Rough figures, taken from calculations and perturbed at random

formula & symmetry & case & method & remark & result \\
\hline
ZnGaInO4 & P2/m & antisite Zn on the Ga sublattice adjacent to a Li-on-Zn substitution, modeled as an ordered alloy & approximate HSE06 & - & E(-1/0) - E_VBM 0.46 eV \\
C & Fd-3m & Mg on C's site next to Si on C's site & approximate HSE06 & - & E(0/+1) - E_VBM 0.04 eV \\
θ-Al2O3 & - & missing O atom adjacent to a N-on-O substitution & approximate HSE06 & - & E(-1/+1) - E_VBM 4.05 eV \\
monoclinic HfO2 & - & W-on-Hf substitution adjacent to a Ca-on-Hf substitution & approximate HSE06 & the host may rearrange around Ca_Hf–W_Hf(+3); the host may rearrange around Ca_Hf–W_Hf(+2) & E(+2/+3) - E_VBM 0.58 eV \\